Estimates for ideal, clean interfaces

| Compound | Functional | Remark | Work of separation [J/m²] |
|---|---|---|---|
| Ba(110) on a Mo5Si3(101) (W5Si3 structure) substrate | ML-estimated r2SCAN+rVV10 | this method has passed no lab check, and failed one on pairs that react | 2.1 |
| P63/mmc Mo2GaC(10-10) on Fd-3m ZrW2(110) | ML-estimated r2SCAN+rVV10 | - | 3.9 |
| Ru(10-11) grown on Mg(0001) | ML-estimated r2SCAN+rVV10 | - | 3.1 |
| MoP(10-11) grown on AgGaSe2(103) | ML-estimated r2SCAN+rVV10 | this method failed a lab check: work of separation | 1.6 |
| LuS(100) grown on ErSb(100) | ML-estimated r2SCAN+rVV10 | - | 1.1 |
| PtSn(10-10) grown on ZrH2(101) | ML-estimated r2SCAN+rVV10 | - | 1.4 |
| Fm-3m PaAs(100) on F-43m InSb(100) | ML-estimated r2SCAN+rVV10 | this method failed a lab check: work of separation | 1 |
| HfB2(0001) grown on BaAl2O4(0001) | ML-estimated r2SCAN+rVV10 | this method failed a lab check: work of separation | 2.6 |